{"formula": "cubic In7AlP8", "sg": "F-43m, No. 216", "case": "palladium interstitial (Pd_i), in the growth that favours it most", "xc": "ML-r2SCAN+rVV10 with HSE06 band edges", "remark": "further charges may be stable", "formation energy with Fermi level in mid gap [eV]": 1.8}
{"formula": "rhombohedral LuBiSe3(01-12) surface", "sg": "R3m, No. 160", "xc": "ML-RPBE", "adsorption energy of H by RPBE [eV]": 0.7}
{"formula": "trigonal SiAs4Se4(01-11) surface", "sg": "P-3m1, No. 164", "xc": "ML-r2SCAN", "work function [eV]": 4.8}
{"formula": "face-centered cubic Au", "case": "dilute Zn solute", "xc": "ML-r2SCAN", "heat of solution from its element [eV]": -0.5}
{"formula": "tetragonal Y3Ag5Cu2(2 0 1) surface", "sg": "P4/mbm, No. 127", "xc": "ML-r2SCAN", "surface energy [J/m2]": 1.1}
{"formula": "In0.5Ga0.5As0.5Sb0.5/Al0.3125Ga0.6875As0.375Sb0.625 on a (001) InP substrate", "xc": "ML-HSE06+SOC", "remark": "this method failed a lab check", "hole barrier from the first layer into the second [eV]": 0.2}
{"formula": "orthorhombic KAuPuSe3", "sg": "Cmcm, No. 63", "xc": "ML-r2SCAN+rVV10", "bulk modulus [GPa]": 35}
{"formula": "cubic Ta", "sg": "Im-3m, No. 229", "case": "dilute Bi solute", "xc": "ML-r2SCAN", "heat of solution from its element [eV]": 0.7}
{"formula": "hexagonal SrAgP(10-10) on trigonal SnSe2(0001)", "xc": "ML-r2SCAN+rVV10 with HSE06 band edges", "valence offset (film less substrate) [eV]": 1.2}
{"formula": "orthorhombic Rb2Mg5P4(1 0 0) surface", "sg": "Cmcm, No. 63", "xc": "ML-r2SCAN", "ionization energy [eV]": 3.0}
{"formula": "Ni2Ge", "sg": "P63/mmc", "case": "(11-21) surface", "xc": "ML-r2SCAN", "surface energy [J/m2]": 1.5}
{"formula": "tetragonal LaHf16Cr8Pt", "sg": "I4/mmm, No. 139", "xc": "ML-r2SCAN", "bulk modulus [GPa]": 98}